According to ML-r²SCAN+rVV10, W3MoSe6S2 in P3m1, trigonal has an effective mass of a hole (m*h) of 0.89 m₀. According to ML-r2SCAN, a-Ga0.6La0.4O1.5 (remark: a learned potential made the glass) has a static relative permittivity εr of 16.9. At the ML model of the study of a defect (r²SCAN+rVV10, against HSE06's band edges) level, a germanium-on-tellurium antisite in Ge4TeSe3 in Pmn21, orthorhombic (remark: further charges may be stable) shows a ΔEf of the defect at midgap under optimal growth conditions for its formation of 0.80 eV. At the ML-r²SCAN+rVV10 level, Al3Sc(111)/Si-ended La2SiO5(010) (X1 oxyorthosilicate structure) (remark: this method failed a lab check) shows a W_sep of 0.96 J m-2.